# A fitted model's guesses (not calculations)

| compound | symmetry | case | method | remark | result |
|---|---|---|---|---|---|
| Cl2 K6 O7 Zn5 | R3m | - | ML-DFT-r2SCAN | - | F_vib including zero-point energy at 1000 K -345 meV/atom |
| ordered Sc0.125Al0.875N | Pm | - | ML-DFT-HSE06 | - | predicted energy gap including spin-orbit interaction 5.42 eV |
| SrGeSi3O9 | P-6c2 | Si on Ge's site, in the growth that favours it most | ML-r²SCAN with HSE06 band edges | further charges may be stable | E_f(q = +1, EF = E_VBM) -0.71 eV |
| Sc2NPo | R-3m | - | ML-DFT-r2SCAN | - | density of states at the Fermi energy 0.530 per eV per atom |
| N2 S1 W2 | Im-3m | - | ML-DFT-r2SCAN | - | F_vib including zero-point energy at 600 K -45 meV/atom |
| Ce1 K2 La1 Te4 | P2/m | - | ML-r²SCAN+rVV10 | - | widest gap in the phonon density of states 0 cm-1 |
| Al1 Sb2 Sc3 | P6_3/mmc | - | ML-DFT-r2SCAN | - | longitudinal elastic wave velocity (vl) 5.06 km/s |
| F6 In1 Sb1 | R-3 | - | ML-r²SCAN+U shifted to the HSE06 gap | - | linear absorption coefficient (direct transitions, 589 nm) 0.0 per μm |
| CoGe2OsRh2O10 | P-1 | - | ML-r²SCAN+U | - | d ln M/d ln V 0.22 |
| As2 Nb1 Sn2 Ti1 | P4mm | - | ML-DFT-r2SCAN | - | imaginary part of the interband dielectric function at 1.25 eV 18.2 |
| Nd2 P7 Pt12 | P-6 | - | ML-DFT-r2SCAN | - | average interband ε₂ between 800 and 2500 nm 37.7 |
| Ga2 O7 V2 | C2/c | - | ML-DFT-HSE06 | - | electronic polarisability 16.8 Å³ per formula unit |
| Be15CdGe16As16P16 | P1 | - | ML-r²SCANh | - | total magnetic moment per atom 0.000 μB/atom |
| Co3 Cu4 Ni1 | I4/mmm | - | ML-DFT-r2SCAN | - | Young's modulus of elasticity 192 GPa |
| F6 Lu1 Rb1 Zn1 | P2_1/m | - | ML-r²SCAN shifted to the HSE06 gap | - | linear absorption coefficient (direct transitions, 589 nm) 0.0 per μm |
| Al1 Bi2 O6 Sc1 | P2_1/c | - | ML-r²SCAN shifted to the HSE06 gap | - | direct absorption edge (α = 10 μm⁻¹) 4.22 eV |